Machine-learning estimates, not calculations

Task: estimate the ML-HSE06 result for Ta on interstitial sites in the +3 charge state in BeO (wurtzite).
Answer: diffusion barrier 2.3 eV